compound  space group  theory  estimated minimum direct band gap [eV]
TiGd<sub>2</sub>O<sub>5</sub>  No. 14  ML-DFT-r2SCAN  4.2
SbPSe<sub>3</sub>  No. 40  ML-optB86b-vdW  0.8
ScRb<sub>2</sub>SbS<sub>4</sub>  No. 166  ML-DFT-HSE06  2.4
Cd<sub>2</sub>CaRb<sub>2</sub>Te<sub>4</sub>  No. 12  ML-DFT-HSE06  2.2
Rb3Na2PuO6  C2/m  ML-DFT-r2SCAN  2.1
NiY<sub>2</sub>SiO<sub>6</sub>  No. 33  ML-r²SCAN+U  3.8
Zn2Fe4Te4Se3S  Ama2  ML-DFT-HSE06  1.5
Sn<sub>2</sub>Cr<sub>3</sub>MnF<sub>16</sub>  No. 12  ML-DFT-r2SCAN  1.5